These calculated values have been blurred a little, so none is exact

In in place of one Ge atom next to N in place of one Ge atom in germanium was studied in approximate HSE06 (remark: at or just beyond a band edge in HSE06), where its -1/-2 thermodynamic level below the CBM equals -0.27 eV.
A nearest-neighbor pair of a missing C atom and a N_C substitution in 3C-SiC (space group F-43m) was studied in approximate HSE06, where its binding energy for all-neutral constituents equals 0.76 eV.
Li on Zn's site next to N on O's site in crystalline InGaZnO4, with Ga and Zn ordered in rows was studied in approximate HSE06, where its reaction energy gain for Li_Zn(-1) + N_O(-1) → Li_Zn–N_O(-2) equals -0.35 eV.
Pt_Ti with a neighbouring V_Ti in hcp Ti was studied in approximate r2SCAN, where its long-range migration barrier (within the (0 0 1) plane) equals 0.83 eV.
Interstitially diffusing Na carrying total charge +1 in GeO2 (α-quartz) was studied in approximate HSE06 (remark: 1 of the search's elastic bands or relaxations gave no result, which could hide a lower path), where its energy barrier for diffusion (excluding formation) (along [0 0 1]) equals 0.12 eV.
Within approximate HSE06, the La_Hf-Si_Hf pair in monoclinic HfO2 is found to have a binding energy of the neutral pair of 1 eV.
Within approximate HSE06, C on S's site next to Ta on Mo's site in 2H-MoS2 (space group P63/mmc) is found to have a neutral-state association energy of -0.07 eV.
Within approximate HSE06, F at an O site paired with Na on the Sr site in tetragonal SrTiO3 (remark: sensitive to the host's soft mode; the perfect host can distort, which the reference lacks) is found to have a binding energy of the neutral pair of 3.17 eV.
Interstitial Ar in charge state 0 in LiTaO3 (rhombohedral) was studied in approximate r2SCAN, where its energy barrier for diffusion (excluding formation) (in all three dimensions) equals 3.15 eV.
A nearest-neighbor pair of a Ti atom occupying an Al site and La replacing an Al atom in alpha-Al2O3 (space group R-3c) was studied in approximate HSE06, where its binding energy (positive if they attract) (La_Al(0) + Ti_Al(-1) + e⁻ → La_Al–Ti_Al(-2)) equals 0.07 eV.
Pt on Si's site next to Sb on Si's site in Si-I was studied in approximate HSE06, where its binding energy for Pt_Si(-1) + Sb_Si(+1) + e⁻ → Pt_Si–Sb_Si(-1) equals 0.43 eV.
The F interstitial in the first coordination shell of the Na-on-Ca substitution in CaF2 (space group Fm-3m) was studied in approximate HSE06, where its binding energy (positive if they attract) (Na_Ca(-1) + F_i(-1) → Na_Ca–F_i(-2)) equals -0.28 eV.
Within approximate r2SCAN, Ni atom at an interstitial site carrying total charge 0 in InP (space group F-43m) (zinc-blende) is found to have a rate-limiting migration barrier (in all three dimensions) of 0.89 eV.
Within approximate r2SCAN, Ru(i), q = 0 in bulk 2H-WSe2 (unpaired electrons: 2) is found to have a diffusion barrier (within the (0 0 1) plane) of 0.48 eV.
The Ca_Zr-Sr_Zr pair in monoclinic ZrO2 was studied in approximate HSE06 (remark: the host may rearrange around Ca_Zr–Sr_Zr(-2)), where its ε(-2/-4) referenced to the valence band edge equals 1.99 eV.
Within approximate r2SCAN, Ar_int(0) in HfSiO4 (zircon-type) is found to have a migration enthalpy (along [0 0 1]) of 0.36 eV.
Within approximate HSE06, the nearest-neighbour configuration of substitutional Mg on the Al site and Ca occupying one La site in rhombohedral LaAlO3 (space group R-3c) (remark: the host may rearrange around Ca_La–Mg_Al(+2); the host may rearrange around Ca_La–Mg_Al(+1)) is found to have a +2/+1 transition level relative to the CBM (downward) of 5.47 eV.
Within approximate HSE06, the 1NN complex of an extra H atom between lattice sites with substitutional Zn on the Sn site in rutile SnO2 (space group P42/mnm) (remark: the host may rearrange around Zn_Sn–H_i(+1)) is found to have a fixed-charge binding energy (q = +1) of 1.17 eV.
Within approximate HSE06, In substituting for Ga paired with substitutional Be on the Ga site at nearest-neighbour distance in beta-Ga2O3 is found to have a thermodynamic 0/-1 level above the valence band of 1.3 eV.
A nearest-neighbor pair of a missing O atom and N at an O site in zincite (ZnO) was studied in approximate HSE06, where its energy of the +2/+1 transition below the conduction band bottom equals 1.51 eV.
The Zr_Si-Zr_Si complex in low quartz (SiO2) was studied in approximate HSE06, where its transition level above valence band (+1/0) equals 1.15 eV.
The nearest-neighbour configuration of substitutional Li on the Ga site and As on the N sublattice in wurtzite GaN was studied in approximate HSE06 (remark: As_N–Li_Ga can rearrange into a lower defect), where its thermodynamic charge transition level (0/-1) from the valence band equals 1.5 eV.
Migration of interstitial Ta in GaP (space group F-43m) (zinc-blende, charge 0, unpaired electrons: 1) was studied in approximate HSE06 (remark: The search reached its limit of time before it had tried every likely hop, so a lower path is likelier than usual; If the spin changes on the way, to 3 unpaired electrons, the barrier in r2SCAN could be as low as 1.66 eV; If the spin changes on the way, to 3 unpaired electrons, the barrier in HSE06 could be as low as 1.70 eV), where its migration barrier (in all three dimensions) equals 2.25 eV.
The Al_Zr-C_O pair in HfZrO4 (space group Pc) (an ordered alloy) was studied in approximate HSE06, where its binding energy (attraction positive) for Al_Zr(-1) + C_O(+1) → Al_Zr–C_O(0) equals 1.21 eV.
Within approximate HSE06, the Cl-on-Te substitution directly beside the Cd monovacancy in zinc-blende CdTe (space group F-43m) is found to have a pair binding energy at total charge +1 of 0.01 eV.
A nearest-neighbor pair of O at a N site and C replacing a N atom in β-Si3N4 was studied in approximate HSE06 (remark: C_N–O_N(-2) has rearranged away from the named sites; the host may rearrange around C_N–O_N(-2); the host may rearrange around O_N(-1)), where its binding energy for C_N(-1) + O_N(-1) → C_N–O_N(-2) equals -0.63 eV.
Within approximate HSE06, the Pd interstitial in charge state +2 in rock-salt MgO is found to have a hopping barrier for long-range diffusion (in all three dimensions) of 1.69 eV.
Within approximate r2SCAN, the 0 state of S in interstitial configuration in BN (space group F-43m) (zinc-blende) is found to have an energy barrier for diffusion (excluding formation) (in all three dimensions) of 4.78 eV.
Within approximate HSE06, a nearest-neighbor pair of a missing oxygen atom and substitutional zirconium on the yttrium sublattice in bixbyite Y2O3 is found to have a complex binding energy, Zr_Y(-1) + v_O(0) → Zr_Y–v_O(-1) of 0.33 eV.
The S_N-V_N pair in TaN (space group P-6m2) (WC-type) was studied in approximate r2SCAN, where its hopping barrier for long-range diffusion (within the (0 0 1) plane) equals 5.06 eV.
Zirconium at an aluminum site next to an extra, interstitial nitrogen atom in wurtzite AlN was studied in approximate HSE06, where its transition level above valence band (+1/0) equals 2.07 eV.